Estimated by a model fitted to DFT

According to ML-predicted r2SCAN+rVV10, tetragonal BaTiO₃ (100)/tetragonal Rb₂CaH₄ (001) has a W_sep of 0.79 J/m².
According to ML-predicted r2SCAN+rVV10, hexagonal Pt₂Si₃ (0001)/hexagonal La (0001) has a W_sep of 3.49 J/m².
According to ML-predicted r2SCAN+rVV10, cubic BAs (111)B/cubic ThO₂ (111) has a W_sep of 1.07 J/m².
At the ML-predicted r2SCAN+rVV10 level, cubic ZrMo₂ (100)/orthorhombic V₃B₄ (001) shows a W_sep of 4.61 J/m².
According to ML-predicted r2SCAN+rVV10, tetragonal MoO₂ (100)/cubic CoSi₂ (111) has a W_sep of 1.56 J/m².
According to ML-predicted r2SCAN+rVV10, the BeAl₂O₄ (100)–Ni (001) interface (remark: this method failed a lab check: a work of adhesion's change between two substrates) has a W_sep of 1.85 J/m².
According to ML-predicted r2SCAN+rVV10, cubic Al (100)/cubic KMgF₃ (100) (remark: this method failed a lab check: work of separation) has a W_sep of 0.35 J/m².
At the ML-predicted r2SCAN+rVV10 level, cubic Ag (110)/cubic YPd₃ (111) shows a W_sep of 2.34 J/m².
According to ML-predicted r2SCAN+rVV10, cubic Pt (100)/monoclinic Ca₃WO₆ (010) (remark: this method failed a lab check: work of separation) has a W_sep of 1.64 J/m².
At the ML-predicted r2SCAN+rVV10 level, the SrVO₃ (110)–TiN (001) interface (remark: this method has passed no lab check, and failed one on pairs that react) shows a W_sep of 1.32 J/m².
According to ML-predicted r2SCAN+rVV10, tetragonal Pt₂Si (100)/tetragonal BaZrN₂ (001) (remark: this method failed a lab check: work of separation) has a W_sep of 1.17 J/m².
At the ML-predicted r2SCAN+rVV10 level, tetragonal Sn (100)/cubic YSe (100) shows a W_sep of 1.33 J/m².
According to ML-predicted r2SCAN+rVV10, the VSi-terminated V₃Si (001)–Cu₃Au (111) interface (remark: this method has passed no lab check, and failed one on pairs that react) has a W_sep of 3.51 J/m².
At the ML-predicted r2SCAN+rVV10 level, hexagonal Pd₂Si (10-10)/trigonal SiTe₂ (01-11) shows a W_sep of 1.72 J/m².
According to ML-predicted r2SCAN+rVV10, tetragonal Cr₅B₃ (101)/rhombohedral BaTiO₃ (11-20) (remark: this method failed a lab check: work of separation) has a W_sep of 2.22 J/m².
According to ML-predicted r2SCAN+rVV10, Pm-3m Ca3SnO(110) on Fm-3m Rb2PtCl6(110) has a W_sep of 1.47 J/m².